Estimates for ideal, clean interfaces

{"formula": "orthorhombic InBr(010) on cubic Hg3S2Cl2(100)", "xc": "surrogate r2SCAN+rVV10", "work of separation [J/m²]": 0.6}
{"formula": "P63/mmc Ru(0001) on I4/mcm Ta2Si(112)", "xc": "surrogate r2SCAN+rVV10", "work of separation [J/m²]": 5.2}
{"formula": "cubic SrMg(100) on cubic LaAlO3(110)", "xc": "surrogate r2SCAN+rVV10", "remark": "this method failed a lab check: work of separation", "work of separation [J/m²]": 1.1}
{"formula": "face-centered cubic Rh(100) on cubic Laves phase MgCu2(110)", "xc": "surrogate r2SCAN+rVV10", "work of separation [J/m²]": 3.9}
{"formula": "Fm-3m HfC(100) on Pmc21 AlGaN2(010) [wurtzite (10-10)]", "xc": "surrogate r2SCAN+rVV10", "remark": "this method failed a lab check: work of separation", "work of separation [J/m²]": 1.7}
{"formula": "tetragonal FePt(001) on NaCl-type KH(110)", "xc": "surrogate r2SCAN+rVV10", "remark": "this method failed a lab check: work of separation", "work of separation [J/m²]": 1.2}
{"formula": "TiSi2(111) (Fddd) on bct In(001)", "xc": "surrogate r2SCAN+rVV10", "work of separation [J/m²]": 1.3}
{"formula": "monoclinic Nb6C5(11-1) on hexagonal Nb2AlC(0001)", "xc": "surrogate r2SCAN+rVV10", "work of separation [J/m²]": 4.2}